ML estimates for real and hypothetical materials

crystal & space group & theory & average linear CTE at 300 K (r2SCAN) [10⁻⁶/K] \\
\hline
Y5IrSi2 & Pnma & ML-r²SCAN, quasi-harmonic to first order & 9.9 \\
La3Zr2As3Pt & P4_2mc & ML-r²SCAN, quasi-harmonic to first order & 9.3 \\